These calculated values have been blurred a little, so none is exact.

Density functional theory with approximate r2SCAN meta-GGA puts the upper bound on the migration barrier (within the (2 0 -1) plane) for interstitial Ar (Arᵢ) diffusion in β-Ga₂O₃ (neutral charge state) at about 2.52 eV.
Result for interstitial Hf (Hfᵢ) diffusion in rutile SnO₂ (4+ charge state), approximate r2SCAN meta-GGA level, upper bound on the migration barrier (in all three dimensions): about 2.15 eV.
Applied to Be migration by the interstitial mechanism in HfO2 (P21/c, monoclinic, charge +2), approximate r2SCAN meta-GGA gives the upper bound on the migration barrier (within the (1 0 0) plane) as 0.95 eV.
Approximate r2SCAN meta-GGA upper bound on the migration barrier (in all three dimensions) for interstitial Ge (Geᵢ) diffusion in wurtzite AlN (4+ charge state) (remark: In r2SCAN a form with the displaced host atom further from the guest, or the host further rearranged, lies up to 0.5 eV below the lowest compact form): about 3.1 eV.
Next is interstitial Mn (Mnᵢ) diffusion in polar orthorhombic HfO₂ (3+ charge state, unpaired electrons: 4) (remark: r2SCAN's barrier changed by +0.44 eV from the smaller supercell to the larger, so it may not be converged in the cell's size), where approximate r2SCAN meta-GGA puts the upper bound on the migration barrier (in all three dimensions) at 2.93 eV.
For the upper bound on the migration barrier (in all three dimensions) for interstitial Ta (Taᵢ) diffusion in orthorhombic YF₃ (2+ charge state, unpaired electrons: 1), the approximate r2SCAN meta-GGA value is 2.02 eV.
Next is vacancy-mediated Sn diffusion on the Ni sublattice in orthorhombic NiSi, where approximate r2SCAN meta-GGA puts the upper bound on the migration barrier (in all three dimensions) at 3.01 eV.
The upper bound on the migration barrier (in all three dimensions) for F migration by the interstitial mechanism in TaN (P-6m2, WC-type) (remark: In r2SCAN a form with the displaced host atom further from the guest, or the host further rearranged, lies up to 1.2 eV below the lowest compact form), according to approximate r2SCAN meta-GGA, is 5.07 eV.
The approximate r2SCAN meta-GGA functional places the upper bound on the migration barrier (in all three dimensions) for Hf migration by the interstitial mechanism in Ga2O3 (C2/m, β-phase, charge +4) (remark: In r2SCAN a form with the displaced host atom further from the guest, or the host further rearranged, lies up to 0.4 eV below the lowest compact form) at 1.9 eV.
